Formula; Space group; System; Method; Remark; Result
monoclinic RbSbTe3; P2_1, #4; neutral vacant Sb site, antimony-rich environment; ML-r2SCAN+rVV10; -; E_f 1.14 eV
SrTaF7; P21/m; O on F's site; ML-r2SCAN with HSE06 band edges; further charges may be stable; (0/+) CTL above the VBM 1.69 eV
monoclinic PbIn2I2F2; C2/m, #12; -; ML-r2SCAN+rVV10; -; electron effective mass 0.42 mₑ
monoclinic VCaP2O8; P2_1/c, #14; -; ML-r2SCAN+U; -; electron effective mass 19.4 mₑ
Th5SnO12; Pca21; -; ML-HSE06; -; estimated E_gap 4.51 eV
monoclinic CoGe(001)/cubic KMgF3(110) interface, coincidence cell 2; -; -; ML-r2SCAN+rVV10 with HSE06 band edges; this method failed a lab check; n-type barrier height 3.07 eV
monoclinic Rb2AgZn2H5C4O14; P2_1/c, #14; -; ML-r2SCAN+rVV10; -; hole effective mass 13.3 mₑ
Ho4Sn3Ge6O24; P3m1; (11-20) surface; an ML model of the study of adsorption in HSE06 (starting from r2SCAN's structures); -; CO adsorption energy (HSE06) -0.94 eV